Rough figures, taken from calculations and perturbed at random

Formula & Symmetry & Case & Theory & Remark & Result \\
\hline
beta-Si3N4 & P63/m & substitutional B on the Si sublattice & approximate HSE06 & - & 0/-1 ionization level above the VBM 0.96 eV \\
polar orthorhombic HfO2 & - & O vacancy & approximate HSE06 & - & location of ε(+1/0) above the valence band edge 4.21 eV \\
Hf0.5Zr0.5O2 in hafnia's polar orthorhombic form, with Hf and Zr in alternate (001) planes & - & nearest-neighbor pair of Y in place of one Zr atom and a La_Hf substitution & approximate HSE06 & - & binding energy (positive if they attract) (Fermi level at mid-gap) -0.23 eV \\
Y3Al5O12 & Ia-3d & Cr_int [+3], garnet, unpaired electrons: 3 & approximate r2SCAN & - & activation energy for migration (in all three dimensions) 1.77 eV \\
α-Al2O3 & - & V_O defect adjacent to a vacancy on the O sublattice & approximate HSE06 & - & fixed-charge binding energy (q = 0) 0.24 eV \\
diamond (C) & - & Be_C-O_C pair & approximate HSE06 & - & 0/-1 level relative to the VBM 2.44 eV \\
wurtzite BeO & P63mc & 1NN complex of the H interstitial with a vacancy left by a missing Be atom & approximate HSE06 & - & position of the 0/-1 level above the VBM 1.56 eV \\
4H-SiC & - & Si_C-F_i complex & approximate HSE06 & - & +3/+1 level relative to the VBM 0.91 eV \\
silicon & - & nearest-neighbor pair of Ge on the Si site and Ge at a Si site & approximate HSE06 & - & complex binding energy for total charge 0 0.05 eV \\
crystalline InGaZnO4, with Ga and Zn ordered in rows & - & 1NN complex of a vacant O site with interstitial H & approximate HSE06 & v_O–H_i(+3) may not be converged & fixed-charge binding energy (q = +3) -0.31 eV \\
β-Ga2O3 & C2/m & single Ga interstitial in the first coordination shell of the S-on-O substitution & approximate HSE06 & S_O–Ga_i(+5) may not be converged; S_O–Ga_i(+3) may not be converged & +5/+3 ionization level above the VBM 1.22 eV \\
wurtzite GaN & P63mc & Al_Ga-B_Ga complex & approximate HSE06 & - & binding energy for Al_Ga(0) + B_Ga(0) → Al_Ga–B_Ga(0) 0.12 eV \\